Estimated by a model fitted to DFT

With ML-predicted r2SCAN+rVV10, we obtain for a TaN (10-10) (P-6m2)/CaTi2O4 (001) junction a work of interfacial separation of 2.14 J m-2.
Calculations on a SnSe (100) (Pnma)/HfS2 (0001) junction with ML-predicted r2SCAN+rVV10 yield a work of interfacial separation of 0.34 J m-2.